{"compound": "monoclinic IrCu₂Ga₈ intermetallic", "space_group": "No. 12", "system": "(401̄) face", "method": "ML-RPBE", "RPBE ΔE_ads(*H) [eV]": 0.0}
{"compound": "Ca8V12In2Ir2Rh3", "space_group": "C2/m", "system": "(31-1) surface", "method": "an ML model of the study of adsorption in HSE06+D4 (starting from r2SCAN's structures)", "sulfur adsorption energy E_ads at the HSE06-D4 level [eV]": -3.5}
{"compound": "(101̄1) trigonal hafnium tantalum tungsten nitride HfTa₄WN₆ surface", "space_group": "No. 143", "method": "ML-RPBE", "RPBE ΔE_ads(*S) [eV]": -2.5}
{"compound": "(001) monoclinic YSbS₃ surface", "space_group": "No. 11", "method": "an ML model of the study of adsorption in HSE06 (starting from r2SCAN's structures)", "H adsorption energy (HSE06) [eV]": 1.1}
{"compound": "SrHfO3", "space_group": "Pnma", "system": "(100) surface", "method": "ML-RPBE", "RPBE ΔE_ads(*H) [eV]": 0.9}
{"compound": "(001) tetragonal Sc₂PC₂ surface", "space_group": "No. 139", "method": "ML-RPBE", "RPBE ΔE_ads(*H) [eV]": 0.0}
{"compound": "(010) orthorhombic scandium aluminum oxide ScAl₃O₆ surface", "space_group": "No. 60", "method": "ML-RPBE", "RPBE ΔE_ads(*C) [eV]": 4.6}
{"compound": "FeTa4S8", "space_group": "P63/mmc", "system": "(0001) surface", "method": "an ML model of the study of adsorption in HSE06+D4 (starting from r2SCAN's structures)", "E_ads of H₂O (HSE06+D4) [eV]": -1.3}
{"compound": "hexagonal YbPd₂Co₃ intermetallic", "space_group": "No. 191", "system": "(112̄0) face", "method": "ML-RPBE", "RPBE ΔE_ads(*H) [eV]": -0.5}
{"compound": "Hf5Sn2Sb2", "space_group": "Cmce", "system": "(100) surface", "method": "ML-r²SCAN", "r2SCAN E_ad(OOH) [eV]": 2.0}
{"compound": "(221) orthorhombic Ti₂Ge₂Pt₂₅Au₉ surface", "space_group": "No. 65", "method": "ML-RPBE", "RPBE ΔE_ads(*O) [eV]": 0.4}
{"compound": "cubic NaNdPt₄ intermetallic", "space_group": "No. 216", "system": "(100) face", "method": "ML-RPBE", "RPBE ΔE_ads(*H) [eV]": -0.6}
{"compound": "(101̄2) hexagonal Pd₁₂P₂H₅ surface", "space_group": "No. 191", "method": "ML-RPBE", "RPBE ΔE_ads(*O) [eV]": 0.6}
{"compound": "Fe2B", "space_group": "I4/mcm", "system": "(211) surface", "method": "an ML model of the study of adsorption in HSE06 (starting from r2SCAN's structures)", "E_ads of OH (HSE06) [eV]": -0.7}
{"compound": "LaMg4Ge2", "space_group": "P42/mnm", "system": "(221) surface", "method": "an ML model of the study of adsorption in HSE06 (starting from r2SCAN's structures)", "Cl adsorption energy (HSE06) [eV]": -2.5}
{"compound": "(0001) trigonal gadolinium zirconium nitride Gd₂ZrN₃ surface", "space_group": "No. 164", "method": "an ML model of the study of adsorption in HSE06+D4 (starting from r2SCAN's structures)", "E_ads of CO (HSE06+D4) [eV]": -2.0}
{"compound": "Ti2AlPt", "space_group": "C2/m", "system": "(110) surface", "method": "ML-RPBE", "RPBE ΔE_ads(*H) [eV]": -0.7}
{"compound": "Zr6AlGaCN", "space_group": "P4/mmm", "system": "(110) surface", "method": "ML-r²SCAN", "ΔE_H* (r2SCAN) [eV]": -1.1}
{"compound": "La2AuTe4", "space_group": "P21/m", "system": "(001) surface", "method": "ML-r²SCAN", "ΔE_H* (r2SCAN) [eV]": 0.3}
{"compound": "CaY7Si8Te24", "space_group": "R3", "system": "(0001) surface", "method": "an ML model of the study of adsorption in HSE06+D4 (starting from r2SCAN's structures)", "sulfur adsorption energy E_ads at the HSE06-D4 level [eV]": 0.4}
{"compound": "(100) orthorhombic scandium chromium boride Sc₂CrB₆ surface", "space_group": "No. 55", "method": "an ML model of the study of adsorption in HSE06 (starting from r2SCAN's structures)", "E_ads of H₂O (HSE06) [eV]": -1.3}
{"compound": "orthorhombic TiIr₅ intermetallic", "space_group": "No. 65", "system": "(010) face", "method": "an ML model of the study of adsorption in HSE06 (starting from r2SCAN's structures)", "H adsorption energy (HSE06) [eV]": -0.8}
{"compound": "orthorhombic MnFe₂Pd₃ intermetallic", "space_group": "No. 65", "system": "(041) face", "method": "ML-RPBE", "RPBE ΔE_ads(*H) [eV]": -0.3}
{"compound": "(001) orthorhombic hafnium yttrium germanide HfYGe₂ surface", "space_group": "No. 38", "method": "ML-RPBE", "RPBE ΔE_ads(*H) [eV]": -0.3}
{"compound": "(010) orthorhombic titanium nickel germanide TiNiGe surface", "space_group": "No. 62", "method": "ML-RPBE", "RPBE ΔE_ads(*O) [eV]": -1.8}
{"compound": "(103) tetragonal RuSbO₄ surface", "space_group": "No. 109", "method": "ML-RPBE", "RPBE ΔE_ads(*H) [eV]": -1.3}
{"compound": "monoclinic Fe₆Zn₂Al intermetallic", "space_group": "No. 12", "system": "(111̄) face", "method": "ML-r²SCAN", "ΔE_N* (r2SCAN) [eV]": -0.8}
{"compound": "(010) triclinic gallium molybdenum telluride GaMoTe₂ surface", "space_group": "No. 1", "method": "ML-r²SCAN", "ΔE_O* (r2SCAN) [eV]": 0.5}
{"compound": "(0001) hexagonal yttrium germanide Y₅Ge₃ surface", "space_group": "No. 193", "method": "an ML model of the study of adsorption in HSE06 (starting from r2SCAN+rVV10's structures)", "E_ads of CO (HSE06) [eV]": -2.5}
{"compound": "(130) orthorhombic ytterbium nickel carbide Yb₄Ni₁₃C₄ surface", "space_group": "No. 65", "method": "ML-r²SCAN", "ΔE_H* (r2SCAN) [eV]": -1.0}
{"compound": "(101̄) triclinic niobium molybdenum telluride Nb₂MoTe₄ surface", "space_group": "No. 1", "method": "ML-r²SCAN", "ΔE_C* (r2SCAN) [eV]": 3.6}
{"compound": "tetragonal Ba₃Cu₅ intermetallic", "space_group": "No. 139", "system": "(101) face", "method": "an ML model of the study of adsorption in HSE06 (starting from r2SCAN's structures)", "F adsorption energy (HSE06) [eV]": -2.6}